| formula | theory | remark | threshold shift [V] |
|---|---|---|---|
| (Tc,Ra)Ox-inserted amorphous SiO2/HfO2 (inserted cations: 50% Tc, 50% Ra) | ML-r2SCAN | a learned potential made the glass; this method failed a lab check; the HfO2 is largely crystalline | -0.834 |
| amorphous SiO2/HfO2 with an oxide layer of 75% Ho and 25% P | ML-r2SCAN | a learned potential made the glass; this method failed a lab check; the HfO2 is largely crystalline | -0.316 |
| (Eu,Rb)Ox-inserted amorphous SiO2/HfO2 (inserted cations: 50% Eu, 50% Rb) | ML-r2SCAN | a learned potential made the glass; this method failed a lab check; the HfO2 is largely crystalline | -1.302 |
| (Tc,Ti)Ox-inserted amorphous SiO2/HfO2 (inserted cations: 50% Tc, 50% Ti) | ML-r2SCAN | a learned potential made the glass; this method failed a lab check; the HfO2 is largely crystalline | -0.215 |
| amorphous SiO2/HfO2 with an oxide layer of 75% Mo and 25% Ta | ML-r2SCAN | a learned potential made the glass; this method failed a lab check; the HfO2 is largely crystalline | -0.265 |
| amorphous SiO2/HfO2 with an oxide layer of 50% Bi and 50% Gd | ML-r2SCAN | a learned potential made the glass; this method failed a lab check; the HfO2 is largely crystalline | -0.619 |
| (Lu,Y)Ox-inserted amorphous SiO2/HfO2 (inserted cations: 50% Lu, 50% Y) | ML-r2SCAN | a learned potential made the glass; this method failed a lab check; the HfO2 is largely crystalline | -0.312 |
| (Ti,La)Ox-inserted amorphous SiO2/HfO2 (inserted cations: 75% Ti, 25% La) | ML-r2SCAN | a learned potential made the glass; this method failed a lab check; the HfO2 is largely crystalline | -0.219 |
| amorphous SiO2/HfO2 with an oxide layer of 50% Sn and 50% Ce, at 3.6×10¹⁴ cations/cm² | ML-r2SCAN | a learned potential made the glass; this method failed a lab check; the HfO2 is largely crystalline | -0.309 |
| (Rb,Zr)Ox-inserted amorphous SiO2/HfO2 (inserted cations: 50% Rb, 50% Zr) | ML-r2SCAN | a learned potential made the glass; this method failed a lab check; the HfO2 is largely crystalline | -1.154 |
| amorphous SiO2/HfO2 with an oxide layer of 50% Nb and 50% W | ML-r2SCAN | a learned potential made the glass; this method failed a lab check; the HfO2 is largely crystalline | -0.215 |
| amorphous SiO2/HfO2 interface with 10.9×10¹⁴ rubidium atoms per cm² added as an oxide layer | ML-r2SCAN | a learned potential made the glass; this method failed a lab check; the HfO2 is largely crystalline | -2.192 |